Estimates for ideal, clean interfaces

ML-predicted r2SCAN+rVV10 gives a Sb(0001)/HfB12(100) stack an interface separation energy of 1.02 J/m2.
ML-predicted r2SCAN+rVV10 predicts that a hexagonal NbN(10-10)/Ca2Ge(100) stack (remark: this method failed a lab check: work of separation) has an interface separation energy of 1.35 J/m2.
ML-predicted r2SCAN+rVV10 predicts that the Mo(110)–MgTiO3(0001) interface (remark: this method failed a lab check: a work of adhesion's change between two substrates) has a work of interfacial separation per unit area of 1.42 J/m2.
ML-predicted r2SCAN+rVV10 predicts that I4/mcm Zr2Ni(211) on Cmcm LaRh(010) has an interface separation energy of 2.4 J/m2.